{"formula": "monolayer ZrS3/TaN(110)", "xc": "ML-r²SCAN+rVV10", "unrelaxed W_sep [J m-2]": 4.91}
{"formula": "InGaSb (In fraction 0.1875)/ZnTe interface, coherently strained to (110)-oriented GaSb", "xc": "ML-HSE06 with spin–orbit coupling", "remark": "this method failed a lab check", "E_v(first layer) - E_v(second layer) [eV]": 0.86}
{"formula": "R-3m NaHF2(01-12) on R-3m B6P(10-11)", "xc": "ML-r²SCAN+rVV10", "remark": "this method failed a lab check", "W_sep [J m-2]": 0.68}
{"formula": "IrGa on diamond(001)", "xc": "ML-DFT (r2SCAN)", "energy per unit interface area [J m-2]": 3.66}